crystal & symmetry & system & functional & IP [eV] \\
\hline
Sr$_{11}$Ge$_4$N$_6$ & P4/nbm, #125 & (100) face & ML-r²SCAN & 2.34 \\
NiGeO$_3$ & Pnma, #62 & (010) face & ML-r²SCAN & 6.43 \\
K$_3$Rb$_3$CrCuS$_5$ & Pnma, #62 & (100) face & ML-r²SCAN & 2.11 \\
AmScO3 & Pnma & (121) surface & ML-r²SCAN+U & 4.84 \\